Machine-learning estimates, not calculations

1. zinc-blende GaAs, C substituting for As paired with Li replacing a Ga atom: ML-predicted HSE06 (remark: shallow levels aren't counted) transition level above valence band (-1/-2) 0.38 eV
2. c-In2O3, extra, interstitial N atom beside substitutional Al on the In sublattice: ML-estimated HSE06 (remark: shallow levels aren't counted) transition level above valence band (+1/0) 2.14 eV